Machine-learning estimates, not calculations

With ML-r2SCAN+rVV10, we obtain for cubic Pt(100) with an orthorhombic Cr3C2(100) overlayer a work of separation per unit area of 5.48 J/m².